The numbers that follow are not calculations or measurements: all are machine-learned estimates of what the specified method would give. Some random noise has been added.

The ML-estimated r2SCAN prediction for the relaxed adhesion energy (work per area to split the interface, minimized over which surface keeps the impurity) of the Ni(001)/HfO2(001) (baddeleyite structure) interface with an amount of Ti equivalent to 0.56 ML (remark: not checked against measurements) is 2.8 J/m2.
Question: For the W_i defect as a nearest neighbour of substitutional N on the O site in TiO2 (P42/mnm), what is the pair dissociation energy (energy needed to split the neutral pair into isolated neutral defects) in ML-estimated HSE06? Answer: 3.5 eV.
For the nearest-neighbour configuration of a single Fe interstitial and an interstitial Pd atom in cuprite Cu2O (remark: all defects neutral), ML-estimated HSE06 gives the defect-defect binding energy as 2.2 eV.
The separation energy per unit area (after relaxation, impurity kept on the side that minimizes the energy) obtained with ML-estimated r2SCAN+rVV10 for Bi(0001) on SiO2(110) (rutile structure) with an amount of H equivalent to 1.29 ML trapped beneath the film (remark: this method failed a lab check: a work of adhesion's change between two substrates) is 0.5 J/m2.
Going by ML-estimated r2SCAN+rVV10, the relaxed film-substrate work of separation for the Al(111)/wurtzite-type AlN(10-10) interface with 3.2e14 B atoms per square centimetre (remark: this method failed its lab check) should be 2.2 J/m².
This section concerns Cd(0001) in contact with rock salt-type CaO(110) across an interface containing C at a dose of 8.0e14 cm^-2 (remark: not checked against measurements), whose relaxed interfacial work of separation in ML-estimated r2SCAN is about 0.16 J/m2.
For the interface between Cu(111) and Al-ended Nb2AlC(0001) (211 MAX structure) containing 6.7e14 N atoms per square centimetre (remark: this method has passed no lab check, and failed one on pairs that react), ML-estimated r2SCAN+rVV10 gives the work of separation after relaxation as 1.2 J/m².
ML-estimated HSE06 predicts the binding energy for H on the Si sublattice and one As atom in place of a host Si atom side by side in SiGe (F-43m) (remark: all defects neutral) to be about 1.2 eV.
Checked the ML-estimated r2SCAN+rVV10 interfacial work of separation for Na(110) bonded to B-ended MoB2(0001) (rhombohedral MoB2 structure) with 2.8e14 atoms/cm² of Zr in between (remark: this method has passed no lab check, and failed one on pairs that react) and got 1.9 J/m².
Q: What is the ML-estimated HSE06 binding energy (energy released when two neutral defects form a neutral pair) for O substituting for Si and S at an interstitial site side by side in Si (Fd-3m)? A: about 2.9 eV.
If ML-estimated r2SCAN is used for Pb(111) on Pb-ended PbTiO3(100) (tetragonal perovskite structure) with S at an areal density of 9.8 nm^-2 between them (remark: not checked against measurements), the resulting relaxed work of separation (cost per unit area of detaching the film, with the impurity on the more favourable face) is 0.2 J/m².
In this work, the segregation energy (best interface site versus semiconductor bulk, negative values favour pile-up) for a substitutional Zn atom at the interface that Si(001) forms with NiAs2 (relaxed from COD 9012572) (remark: an idealized interface) at the ML-estimated r2SCAN level is about -1.3 eV.
ML-estimated r2SCAN+rVV10 puts the work of separation after relaxation for NbC(001) (rock salt structure) coated with Mo(110), with C at 3/4 monolayer coverage at the boundary (remark: this method has passed no lab check, and failed one on pairs that react) at 2.2 J/m2.
Estimated dopant segregation energy for substitutional Zn sitting between the NbGe2 (CrSi2 type) film and the Si(110) surface (remark: an idealized interface) (ML-estimated r2SCAN): about -1.95 eV.
For reference, the ML-estimated HSE06 pairwise binding energy for a pair of adjacent defects in monolayer MoS2 comprising one Mn atom adsorbed on the sheet and Li at a site normally held by Mo (remark: all defects neutral) is 5.03 eV.
For reference, the ML-estimated HSE06 binding energy (separated minus paired, all defects neutral) for the first-neighbour pair formed by Hf on the Al sublattice and S at a site normally held by O in θ-Al2O3 is -0.9 eV.
Property: binding energy (separated minus paired, all defects neutral); system: the first-neighbour pair formed by an extra Ru atom between lattice sites and an interstitial Cu atom in cubic BN; ML-estimated HSE06 value: 2.29 eV.
